compound	space group	case	functional	result
lanthanum silver tin selenide (La3AgSnSe7)	P63	temperature: 300	ML-r2SCAN+rVV10	r2SCAN-BTE orientationally averaged lattice thermal conductivity at room temperature in the isotopically pure limit 1.16 W/m-K
Ba2Zr3GeS12	Cc	at 300 K	ML-r2SCAN+rVV10	isotopically pure lattice thermal conductivity 1.00 W/m-K
BBr2KO3Zn2	R32	for T = 300 K	ML-r²SCAN	isotopically pure lattice thermal conductivity 0.94 W/m-K
LiGaSi2N4	Pmn21	-	ML-r²SCAN	r2SCAN-BTE orientationally averaged lattice thermal conductivity at room temperature in the isotopically pure limit 81 W/m-K
Ca4Tm6SiAs6O23	R32	at 300 K	ML-r²SCAN	isotopically pure lattice thermal conductivity 1.61 W/m-K
KRbGd2Hf2O8	P-1	-	ML-r²SCAN	r2SCAN-BTE orientationally averaged lattice thermal conductivity at room temperature in the isotopically pure limit 3.5 W/m-K
B2CaMgO5	P21/c	for T = 300 K	ML-r²SCAN	isotopically pure lattice thermal conductivity 3.7 W/m-K
zinc mercury telluride (Zn2HgTe3)	Fdd2	for T = 300 K	ML-r²SCAN	isotopically pure lattice thermal conductivity 1.47 W/m-K
terbium nickel titanium oxide (Tb2NiTiO6)	P21/c	for T = 300 K	ML-r2SCAN+U	isotopically pure lattice thermal conductivity 5.3 W/m-K
As5Cu2Ga7Se4	Cc	-	ML-r²SCAN	r2SCAN-BTE orientationally averaged lattice thermal conductivity at room temperature in the isotopically pure limit 7.8 W/m-K
Sr4Mg3Mn4CdO12	P-1	at 300 K	ML-r2SCAN+U	isotopically pure lattice thermal conductivity 2.99 W/m-K
cesium yttrium oxide (CsYO2)	P63/mmc	for T = 300 K	ML-r2SCAN+U	isotopically pure lattice thermal conductivity 7.2 W/m-K